Estimates, from a fitted model

# ML-estimated refractive index; ML-estimated Debye temperature [K]; ML-estimated E_g [eV]; ML-estimated optical dielectric constant; ML-estimated bulk modulus [GPa]
Ce1.5La0.5SO2 = 2.2, 330, 2.2, 4.7, 98
BeH8Br4N2 = 1.7, 220, 4.9, 2.8, 14.3
BaH4Cl3O = 1.6, 240, 7.3, 2.7, 23.8
HfCd2Cl8 = 1.8, 170, 5.0, 3.3, 18.7
Zn3Si4O11 = 1.7, 590, 6.1, 3.0, 167
CdP9H4I3N16 = 2.0, 360, 4.1, 3.9, 48.6
BeIn12Ge3S13 = 2.8, 230, 2.0, 7.3, 37.7
PbMgO2 = 2.3, 280, 2.9, 4.9, 72
Ba3Mn3GaAs3Cl6 = 2.4, 230, 1.7, 5.2, 39.2
HfMgO3 = 2.0, 530, 6.4, 3.7, 172
Pb0.3864Ba0.1656Mn0.273Sr0.175F2 = 1.6, 270, 4.8, 2.6, 58
Cd2Si = 4.7, 270, 0.51, 17, 63
Be2Pb3SeS7 = 2.9, 210, 1.6, 7.8, 35.2
YBTe3 = 3.1, 180, 1.0, 8, 30.6
NaCaGa3N4 = 2.3, 500, 2.6, 5.0, 123
Nb0.48Ta0.52BO4 = 2.2, 720, 4.5, 5.0, 278
Zn2Ag2S3O9 = 1.8, 270, 4.1, 3.3, 41.6
Ga2Te2S = 2.9, 220, 1.5, 7.6, 38.5
CaBr2O6 = 1.7, 280, 5.4, 3.0, 30.0
EuSF = 2.3, 310, 2.1, 5.2, 91
F2H4Se3 = 1.9, 190, 2.9, 3.7, 13.4
K3MnCPO7 = 1.6, 370, 4.9, 2.5, 49.6
BaCu3H14Br6O8 = 1.8, 250, 2.7, 3.1, 24.1
Si2P2O7 = 1.6, 410, 7.2, 2.5, 23.6